## Rh2TaV5 in P-4m2
ML-r2SCAN results
resistivity at 300 K: 22.2 μΩ cm

## ScGa3 in Pm-3m
ML-r2SCAN results
resistivity at 300 K: 12.3 μΩ cm